Machine-learning estimates, not calculations

Formula  Functional  Remark  Work of separation [J/m²]
orthorhombic Pd₃B(110)/P-AuBr(001) junction  ML-predicted r²SCAN+rVV10  this method failed a lab check: work of separation  0.72